Estimates, from a fitted model

For each compound: ML-estimated hardness [gigapascals]; ML-estimated Debye characteristic temperature [K]; ML-estimated highest phonon frequency [cm⁻¹]; ML-estimated formation enthalpy [eV per atom]
Ni3 Pb2 Te2: 2.3 180 223 -0.20
ZrCoP: 9 530 394 -1.2
Ga2CdSiS6: 4.2 290 544 -0.9
La1 Nd2 O16 Sn2 Ta3: 7.9 410 812 -3.1
Nb1 Sn1: 5.3 300 266 -0.25
Ti0.58Nb0.42C: 32 840 682 -0.9
B1 Cr3: 16 750 630 -0.27
Ge3 Ni7: 4.7 370 301 -0.29
Cd2 O4 Pt1: 5.8 310 625 -1.1
C2 Ge1 Hf3: 4.7 440 626 -1.0
Mg2.97Y0.03Sb2: 0.61 230 250 -0.50
As3 Ru1: 8 390 314 -0.35
CeDyCuS3: 3.0 280 301 -1.9
Ca0.7La0.3Fe0.702As2Pd0.298: 4.8 280 283 -0.8
Ba1 Mn2 Si1: 4.0 260 344 -0.29
Ag1 Gd1 Se3 Sr1: 1.7 210 184 -1.7
Cr1 Ge1 Rh1: 4.2 340 270 -0.37
Al1 H1 O1: 6.9 700 1808 -2.0
Ir4 V1 Y1: 7.4 290 265 -0.51
Cr6 Ge6 Nb1: 6.9 500 317 -0.18
Cu1 Se3 Sn1 Tl1 (Cmcm, orthorhombic): 1.3 170 228 -0.38
Ag1 S3 Sm1 Sr1: 2.2 260 269 -1.8
Ag1 Er1 S3 Sr1: 2.3 260 278 -1.8
La0.92Pr0.08GdO3: 6.4 390 598 -3.8
LuCdCuS3 (Cmcm): 2.4 240 308 -1.3
Gd2 P4 S16 Sr3: 2.4 260 573 -1.4
Ta0.93W0.07C: 19 580 635 -0.70
Mn1 P1 S1: 6.0 480 457 -0.65
Hf0.62Zr0.38B2: 20 770 816 -1.1
Hg8 Rb5: 0.57 91 123 -0.29
Co2 O3: 16 620 675 -1.3
V3Ir0.25Ge0.75 (Pm-3n, cubic): 9 480 336 -0.38